| Formula | Space group | Theory | Predicted band gap in the presence of spin-orbit coupling [eV] |
|---|---|---|---|
| Ba6Ge2F | P21/c | ML-r²SCAN | 0.0 |
| Cs2AgFeF6 | Fm-3m | ML-HSE06 | 3.8 |
| Pd3La2 | R32 | ML-r²SCAN | 0.0 |
| Mn3GeF8 | Cm | ML-HSE06 | 4.6 |